Surrogate-model predictions

Pm-3m HoRh(110) on P-31m CdAs2O6(10-10)
functional: estimated r2SCAN+rVV10
remark: this method failed a lab check: work of separation
work of separation W_sep: 3.72 J/m^2

Fd-3m SrPd2(111) on Pm-3m PbTiO3(110)
functional: estimated r2SCAN+rVV10
remark: this method failed a lab check: work of separation
work of separation W_sep: 1.56 J/m^2

P63mc MgTe(10-10) on Fm-3m SrO(100)
functional: estimated r2SCAN+rVV10
work of separation W_sep: 0.72 J/m^2

rhombohedral BaTiF6(01-12) covered by cubic Ni3Ge(110)
functional: estimated r2SCAN+rVV10
remark: this method failed a lab check: work of separation
work of separation W_sep: 0.81 J/m^2

cubic NbO(100) covered by cubic Ir(110)
functional: estimated r2SCAN+rVV10
work of separation W_sep: 5.3 J/m^2

tetragonal Cu2HgGeS4(001) covered by cubic Cu3Au(100)
functional: estimated r2SCAN+rVV10
remark: this method failed a lab check: work of separation
work of separation W_sep: 1.47 J/m^2

orthorhombic Sc2S3(001) covered by CrB-type TaB(010)
functional: estimated r2SCAN+rVV10
remark: this method failed a lab check: work of separation
work of separation W_sep: 2.12 J/m^2

rhombohedral MoS2(0001) covered by hexagonal Ru(0001)
functional: estimated r2SCAN+rVV10
remark: this method failed a lab check: work of separation
work of separation W_sep: 1.71 J/m^2

tetragonal Ti5Te4(110) covered by cubic Ir(100)
functional: estimated r2SCAN+rVV10
work of separation W_sep: 2.84 J/m^2

trigonal La2O3(01-11) covered by orthorhombic PdGe(011)
functional: estimated r2SCAN+rVV10
remark: this method failed a lab check: work of separation
work of separation W_sep: 1.04 J/m^2

rock-salt MgO(100) covered by orthorhombic VB(111)
functional: estimated r2SCAN+rVV10
remark: this method failed a lab check: work of separation
work of separation W_sep: 0.8 J/m^2

cubic VN(100) covered by tetragonal W2B(211)
functional: estimated r2SCAN+rVV10
work of separation W_sep: 2.94 J/m^2

C2 Ni5Ge3(110) on P63/mmc Sr(10-11)
functional: estimated r2SCAN+rVV10
work of separation W_sep: 2.19 J/m^2

hexagonal Hf(0001) covered by hexagonal Pm(0001)
functional: estimated r2SCAN+rVV10
work of separation W_sep: 2.79 J/m^2

Pm-3m ZrRu(100) on Fm-3m CaS(100)
functional: estimated r2SCAN+rVV10
remark: this method failed a lab check: work of separation
work of separation W_sep: 1.71 J/m^2

cubic LaH2(110) covered by hexagonal Ti(0001)
functional: estimated r2SCAN+rVV10
work of separation W_sep: 2.04 J/m^2

orthorhombic VB(010) covered by hexagonal WB2(0001)
functional: estimated r2SCAN+rVV10
work of separation W_sep: 6.58 J/m^2

Pm-3m LaZn(111) on Fd-3m HfW2(111)
functional: estimated r2SCAN+rVV10
work of separation W_sep: 4.07 J/m^2

Pt(001) in contact with TiC(001) (rock salt type)
functional: estimated r2SCAN+rVV10
remark: this method has passed no lab check, and failed one on pairs that react
work of separation W_sep: 3.38 J/m^2

monoclinic MoO2(010) covered by L21 Co2MnAl(100)
functional: estimated r2SCAN+rVV10
work of separation W_sep: 2.9 J/m^2

L10 MnPt(110) covered by hexagonal NiSb(10-11)
functional: estimated r2SCAN+rVV10
work of separation W_sep: 3 J/m^2

cubic GeTe(110) covered by cubic Nb3Al2C(110)
functional: estimated r2SCAN+rVV10
remark: this method failed a lab check: work of separation
work of separation W_sep: 2.07 J/m^2

tetragonal SnF4(001) covered by hexagonal WSe2(0001)
functional: estimated r2SCAN+rVV10
work of separation W_sep: 0.2 J/m^2

orthorhombic ZrGe2(010) covered by hexagonal TiSe(10-10)
functional: estimated r2SCAN+rVV10
work of separation W_sep: 1.53 J/m^2

antifluorite K2S(110) covered by orthorhombic CaTiO3(001)
functional: estimated r2SCAN+rVV10
work of separation W_sep: 0.82 J/m^2

cubic TaC(100) covered by hexagonal VP(10-10)
functional: estimated r2SCAN+rVV10
work of separation W_sep: 1.24 J/m^2

tetragonal TiGa3(001) covered by cubic ScB12(110)
functional: estimated r2SCAN+rVV10
work of separation W_sep: 3.64 J/m^2

tetragonal Sr2ZnN2(001) covered by cubic Ba3SnO(100)
functional: estimated r2SCAN+rVV10
remark: this method failed a lab check: work of separation
work of separation W_sep: 1.26 J/m^2

Pm-3n Nb3Pt(110) on P42/nmc ZrO2(001)
functional: estimated r2SCAN+rVV10
remark: this method failed a lab check: work of separation
work of separation W_sep: 2.87 J/m^2

P63mc InN(11-20) on R-3m CuCrO2(01-12)
functional: estimated r2SCAN+rVV10
work of separation W_sep: 1.46 J/m^2

Fe(110) on BeAl2O4(100) (olivine structure)
functional: estimated r2SCAN+rVV10
remark: this method failed a lab check: a work of adhesion's change between two substrates
work of separation W_sep: 1.76 J/m^2

Fm-3m SrF2(111) on R-3c NdAlO3(10-11)
functional: estimated r2SCAN+rVV10
work of separation W_sep: 0.85 J/m^2